Surrogate-model predictions

When an α-Al(110)/tetragonal SrNb4O6(001) junction is calculated with ML-estimated r²SCAN+rVV10, the work of separation W_sep is 1.5 J/m².

When an AlB2-type ThNi2(10-11)/orthorhombic Ru4Si3(001) junction is calculated with ML-estimated r²SCAN+rVV10, the work of separation W_sep is 4.1 J/m².

We ran ML-estimated r²SCAN+rVV10 on P4/nmm InBi(001) on P63/mmc NiSb(10-10) and found that its work of separation W_sep is 0.9 J/m².

When a CrB-type NiB(111)/hexagonal Hf5Si3(10-10) junction is calculated with ML-estimated r²SCAN+rVV10, the work of separation W_sep is 4.2 J/m².